Estimated by a model fitted to DFT

Sr₂TiO₄(001) (K2NiF4 structure)–Mo(110) interface / ML-estimated r2SCAN+rVV10 (remark: this method failed a lab check: a work of adhesion's change between two substrates) / work of separation W_sep: 1.32 J/m^2
NbTe₄(110) (P4/mcc) on NiAl(110) (Pm3̄m) / ML-estimated r2SCAN+rVV10 / work of separation W_sep: 0.94 J/m^2
Be(101̄0) (P6₃/mmc) on AcH₂(111) (Fm3̄m) / ML-estimated r2SCAN+rVV10 / work of separation W_sep: 1.63 J/m^2
NbN(100) (Fm3̄m) on SrMg(100) (Pm3̄m) / ML-estimated r2SCAN+rVV10 / work of separation W_sep: 1.58 J/m^2
TiO₂(100) (P4₂/mnm) on ScVO₄(100) (I4₁/amd) / ML-estimated r2SCAN+rVV10 / work of separation W_sep: 0.32 J/m^2
FeRh(110) (Pm3̄m) on TiAl₃(001) (I4/mmm) / ML-estimated r2SCAN+rVV10 / work of separation W_sep: 3.69 J/m^2
YNi₂(111) (Fd3̄m) on C(0001) (P6₃/mmc) / ML-estimated r2SCAN+rVV10 / work of separation W_sep: 1.57 J/m^2
LiPb(101̄1) (R3̄m) on AlF₃(101̄4) (R3̄c) / ML-estimated r2SCAN+rVV10 (remark: this method failed a lab check: work of separation) / work of separation W_sep: 0.88 J/m^2
ZrTe(101̄1) (P6̄m2) on SiO₂(101̄0) (P3₂21) / ML-estimated r2SCAN+rVV10 (remark: this method failed a lab check: work of separation) / work of separation W_sep: 2.81 J/m^2
Ta₂Si(211) (I4/mcm) on Nb₂AlC(0001) (P6₃/mmc) / ML-estimated r2SCAN+rVV10 / work of separation W_sep: 5.01 J/m^2
AlSb(110) (F4̄3m) on CaF₂(110) (Fm3̄m) / ML-estimated r2SCAN+rVV10 / work of separation W_sep: 0.52 J/m^2
RbYS₂(0001) (R3̄m) on UO₂F₂(0001) (R3̄m) / ML-estimated r2SCAN+rVV10 / work of separation W_sep: 0.42 J/m^2
Fd-3m TiW(100) [bcc (100)] on P63/mmc TiSe(10-10) / ML-estimated r2SCAN+rVV10 / work of separation W_sep: 2.41 J/m^2
P6/mmm MgB2(10-10) on Pm-3m SrTl(110) / ML-estimated r2SCAN+rVV10 / work of separation W_sep: 1.91 J/m^2
LaRh(111) (Cmcm) on CoGe₂(110) (Cmce) / ML-estimated r2SCAN+rVV10 / work of separation W_sep: 2.65 J/m^2
Li(100) (Im3̄m) on ScAlN₂(010) (Pmc2₁) [wurtzite (10-10)] / ML-estimated r2SCAN+rVV10 (remark: this method failed a lab check: work of separation) / work of separation W_sep: 1.59 J/m^2
VIr₃(110) (Pm3̄m) on TiSi₂(021) (Cmcm) / ML-estimated r2SCAN+rVV10 / work of separation W_sep: 5.25 J/m^2
P31c Si3N4(10-10) on Pnma SrTa2O6(100) / ML-estimated r2SCAN+rVV10 / work of separation W_sep: 2.59 J/m^2
TiO₂(110) (rutile structure)–NiAl(110) interface / ML-estimated r2SCAN+rVV10 (remark: this method failed a lab check: a work of adhesion's change between two substrates) / work of separation W_sep: 1.32 J/m^2
Nb₃B₄(101) (Immm) on Ag(100) (Fm3̄m) / ML-estimated r2SCAN+rVV10 / work of separation W_sep: 2.44 J/m^2
Ag(110) (Fm3̄m) on Au(110) (Fm3̄m) / ML-estimated r2SCAN+rVV10 / work of separation W_sep: 2.9 J/m^2
P63/mmc Tl(10-10) on P21/c MoO2(10-1) / ML-estimated r2SCAN+rVV10 / work of separation W_sep: 0.75 J/m^2
CaSnO₃(011̄2) (R3̄) on InAs(110) (F4̄3m) / ML-estimated r2SCAN+rVV10 / work of separation W_sep: 0.66 J/m^2
NbTe₂(101̄) (C2/m) on LiOH(001) (P4/nmm) / ML-estimated r2SCAN+rVV10 (remark: this method failed a lab check: work of separation) / work of separation W_sep: 0.19 J/m^2